Estimated by a model fitted to DFT

formula; functional; remark; work of separation [J/m²]
P6/mmm AlB2(10-12) on Pna21 BiInO3(110); surrogate r²SCAN+rVV10; this method failed a lab check: work of separation; 1.41
V(110) on CaO(001) (rock salt structure); surrogate r²SCAN+rVV10; this method failed a lab check: a work of adhesion's change between two substrates; 1.22
rhombohedral LaCuO3 (11-20)/cubic CoAl (110) interface; surrogate r²SCAN+rVV10; -; 3.84
cubic MgAg (100)/fcc Pt (100) interface; surrogate r²SCAN+rVV10; -; 4.02
cubic FeCo (110)/cubic Pd3Sn (111) interface; surrogate r²SCAN+rVV10; -; 3.44
1T'-MoTe2 (001)/fcc Co (100) interface; surrogate r²SCAN+rVV10; -; 1.37
Sr (001) in contact with ZrSiO4 (101); surrogate r²SCAN+rVV10; this method failed a lab check: a work of adhesion's change between two substrates; 1.39
Pnma Ca2Ge(001) on P-421m BaS3(001); surrogate r²SCAN+rVV10; -; 1.75
cubic TiRu (111)/hexagonal TaB2 (10-11) interface; surrogate r²SCAN+rVV10; -; 3.84
bcc Ta (110)/β-BeO2H2 (001) interface; surrogate r²SCAN+rVV10; this method failed a lab check: work of separation; 0.85
triclinic Bi4O7 (010)/rhombohedral MgAl2Se4 (0001) interface; surrogate r²SCAN+rVV10; -; 0.22
monoclinic Ta2Se3 (10-1)/hcp Os (0001) interface; surrogate r²SCAN+rVV10; -; 1.61
cubic Co2MnSi (110)/hexagonal Zr (10-11) interface; surrogate r²SCAN+rVV10; -; 4.14
Pm-3m BaMoO3(100) on I41/amd ScPO4(110); surrogate r²SCAN+rVV10; this method failed a lab check: work of separation; 1.04
cubic ScS (100)/fcc Pt (110) interface; surrogate r²SCAN+rVV10; -; 3.27
Fm-3m Co2MnSi(211) on Pnma PbBr2(001); surrogate r²SCAN+rVV10; this method failed a lab check: work of separation; 0.93
I41/a HfGeO4(001) on Fd-3m C(111); surrogate r²SCAN+rVV10; -; 3.13
monoclinic TaSb2 (10-1)/γ′-Cu3Al (100) interface; surrogate r²SCAN+rVV10; -; 1.47
kagome CoSn (0001)/hexagonal LaZn5 (11-21) interface; surrogate r²SCAN+rVV10; -; 3.06
F-43m CdTe(110) on Pnnm In4Te3(010); surrogate r²SCAN+rVV10; -; 0.3
bcc V (110)/orthorhombic RuB2 (001) interface; surrogate r²SCAN+rVV10; -; 5.01
β-WP2 (111)/orthorhombic YSi (010) interface; surrogate r²SCAN+rVV10; -; 2.39
fcc Co (110)/trigonal MgBe2N2 (0001) interface; surrogate r²SCAN+rVV10; this method failed a lab check: work of separation; 2.01
Pm-3m CuAu3(100) on P63/mmc Cr2AlC(0001); surrogate r²SCAN+rVV10; -; 3.86
orthorhombic IrSi (011)/hexagonal Sr (10-10) interface; surrogate r²SCAN+rVV10; -; 2.33
cubic CoGa (110)/cubic LaRu2 (100) interface; surrogate r²SCAN+rVV10; -; 3.06
P-62m Pd2Ge(11-21) on Pm-3m TaIr3(111); surrogate r²SCAN+rVV10; -; 3.73
Pm-3m LaMg(111) on Fm-3m Al(100); surrogate r²SCAN+rVV10; -; 2.04
Ni(111) on WO3(−101) (monoclinic tungsten trioxide structure); surrogate r²SCAN+rVV10; this method failed a lab check: a work of adhesion's change between two substrates; 1.01
I4/mmm VNi3(101) on Fm-3m Ag(110); surrogate r²SCAN+rVV10; -; 3.47
rhombohedral NaLuS2 (10-14)/tetragonal Pb2ZrTiO6 (110) [perovskite (100)] interface; surrogate r²SCAN+rVV10; -; 1.56
orthorhombic IrGe (001)/hexagonal Li3As (10-11) interface; surrogate r²SCAN+rVV10; this method failed a lab check: work of separation; 1.51